the β-Ga2O3(001)/TaV2 interface was studied in ML-r²SCAN with HSE06 band edges (remark: this method failed a lab check), where its Schottky barrier height for electrons equals 0.1 eV. Within ML-r²SCAN with HSE06 band edges, the AlN(000-1)/ScIn3 interface (remark: this method failed a lab check) is found to have a Schottky barrier height for electrons of 1.9 eV. Within ML-r2SCAN meta-GGA, a neutral vacant titanium site in Ta9Ti2Si8 [No. 2] (titanium chemical potential at its upper limit) is found to have an energy of formation of 2.7 eV. Within ML-r²SCAN+rVV10, Ni3Sn4Sb2Pd3 [No. 1] is found to have an estimated E_g of 0.0 eV. Within ML-r²SCAN+rVV10, IrOsSbTeSeS [No. 29] (remark: without LO-TO splitting) is found to have an ω_max(Γ) of 351 cm-1. Within ML-r2SCAN meta-GGA, Cs2ThO3 [I41/amd] is found to have an electron band mass of 0.5 m₀. glassy ScTaTeOxNy (Sc:Ta:Te = 35:33:32, O:N = 79:21) was studied in ML-r2SCAN meta-GGA (remark: a learned potential made the glass), where its ΔE_f equals -2.3 eV atom⁻¹. the InAs(001)/Zr2Rh interface was studied in ML-r²SCAN with HSE06 band edges (remark: this method failed a lab check), where its Schottky barrier height for electrons equals -0.5 eV. CoRh6Ga5 [No. 71] was studied in ML-r2SCAN meta-GGA, where its E_form equals -0.6 eV atom⁻¹. Within ML-r²SCAN+rVV10, Zn2Al3Sb3Te2 [No. 36] (remark: without LO-TO splitting) is found to have an ω_max(Γ) of 339 cm-1. the (112) La2SbN surface [No. 129] was studied in ML-r²SCAN+rVV10, where its surface energy γ equals 0.9 J m-2. Within ML-r²SCAN+rVV10, RuGa2(001) (Fddd) with a Cu3Sn(100) (Pmmn) overlayer (remark: this method failed a lab check) is found to have an ideal work of separation (W_sep) of 2.7 J m-2.